These notes report only estimates from a machine-learned model of what the named methods would give, not calculations or measurements. Some random noise has been added.

The pairing energy for neutral pair from neutral constituents (positive means attraction) that estimated HSE06 assigns to Sr on Si's site next to interstitial Mo in diamond cubic Si (Fd-3m) is 3.0 eV.
For substitutional Pt adjacent to a Mn interstitial defect in germanium, we find the estimated HSE06 binding energy (positive if they attract) (between neutral defects) to be about 1.5 eV.
In estimated HSE06, the binding energy (positive if they attract) (between neutral defects) associated with La incorporated on the Si sublattice neighboring Zr incorporated on the Si sublattice in zinc-blende SiGe (an ordered alloy) is 1.5 eV.
Within the estimated HSE06 approximation, the Eb (neutral pair from neutral constituents, isolated defects minus complex) for Mg on Si's site next to interstitial Ti in diamond cubic Si (Fd-3m) takes the value 2.01 eV.
For the Al_i defect bound to a vacant site bordered by two Se in substitutional positions in diamond-cubic germanium, the trapping energy (energy released when the neutral cluster binds one more neutral interstitial) expected from estimated HSE06 is 3.53 eV.
The complex binding energy (neutral pair from neutral constituents, > 0 is attractive) for H at the Ge position adjacent to Ag at the Ge position in zinc blende Si₀.₅Ge₀.₅ (F4̄3m, #216, alloy in an ordered configuration), according to estimated HSE06, is 1.9 eV.
If you need the binding energy of the complex for neutral pair from neutral constituents (energy released on pairing) for a substitutional Pd impurity complexed with a substitutional Sb impurity in Ge, estimated HSE06 gives about 1.1 eV.
With exchange and correlation described by estimated HSE06, the binding energy of the complex (neutral pair from neutral constituents, energy cost of separating the pair) for a substitutional Se dopant adjacent to a Sc interstitial defect in diamond cubic Si is 0.84 eV.
For the incremental interstitial binding energy of a single Au interstitial attached to the vacancy-centred Se4V cluster in diamond-cubic Ge (Fd-3m) (remark: all defects neutral), estimated HSE06 yields about 1.72 eV.
With the estimated HSE06 functional, the binding energy (positive if they attract) (between neutral defects) for the complex formed by an Au substitutional and O in an interstitial position (Au_Si–O_i) in diamond cubic Si (Fd-3m) works out to about 0.57 eV.
The binding energy (positive if they attract) (between neutral defects) that estimated HSE06 assigns to Fe on Ge's site next to S on Ge's site in diamond-cubic Ge (Fd-3m) is about 2.0 eV.
Estimated HSE06 | the (Li$_\text{i}$ + Mo$_\text{i}$) complex in diamond cubic elemental silicon (Fd$\bar{3}$m) | pair binding energy (neutral pair from neutral constituents, energy released on pairing) | 0.6 eV
With exchange and correlation described by estimated HSE06, the interstitial trapping energy for interstitial C trapped by a dopant-vacancy complex of composition N3V in diamond cubic Si (Fd-3m) (remark: all defects neutral) is about 0.98 eV.
